| Crystal | Space group | Functional | Result |
|---|---|---|---|
| MoP | Pnma | ML-r²SCAN | ω_p 3.5 eV |
| ZrCu2As2 | P-4m2 | ML-r²SCAN+rVV10 | ω_p 2.8 eV |
| AlCr4Co10Pd6 | I4/mmm | ML-r²SCAN | ω_p 3.3 eV |
| PaMn2GaSn | P-4m2 | ML-r²SCAN | ω_p 2.3 eV |
| YbMgTi5Nb5O16 | P4/m | ML-r²SCAN | ω_p 1.1 eV |
| Li4Zn2Ni2Ir3Pd | Pm | ML-r²SCAN | ω_p 4.2 eV |
| Mn2Pd3In | Cmmm | ML-r²SCAN | ω_p 3.6 eV |
| Y6GeP2Se3 | C2/m | ML-r²SCAN+rVV10 | ω_p 4.1 eV |
| Ca2Ni3IrP4 | P-4m2 | ML-r²SCAN | ω_p 3.6 eV |
| Y6BiP4 | Pmm2 | ML-r²SCAN+rVV10 | ω_p 2.2 eV |
| YAl6 | P4/nbm | ML-r²SCAN | ω_p 4.4 eV |
| Zr4PdZn3 | P4/mmm | ML-r²SCAN | ω_p 2.6 eV |
| Y8InSe4 | I4/m | ML-r²SCAN | r2SCAN plasma frequency 1.9 eV |
| Pt7Au3 | C2/m | ML-r²SCAN | ω_p 5.0 eV |
| Hf10Al3Ga3Cu2 | Immm | ML-r²SCAN | ω_p 2.5 eV |
| Ta3WSeS7 | R3m | ML-r²SCAN+rVV10 | ω_p 1.9 eV |
| La3RuAg | Cmcm | ML-r²SCAN+rVV10 | ω_p 2.8 eV |
| BaIr3GeP | Cmcm | ML-r²SCAN | ω_p 2.8 eV |
| La3TiAlCu2Si4 | P4mm | ML-r²SCAN | ω_p 2.3 eV |
| ZrTi3Rh3W4N9 | P63/mmc | ML-r²SCAN | ω_p 3.2 eV |
| La5RhGe2 | Cmc2_1 | ML-r²SCAN | ω_p 1.7 eV |
| Ni5PtAl6 | Cmmm | ML-r²SCAN | ω_p 6.5 eV |
| Sr3Pd4P4 | P-1 | ML-r²SCAN | ω_p 2.8 eV |
| BaSrPtGe | P4/mmm | ML-r²SCAN+rVV10 | ω_p 2.4 eV |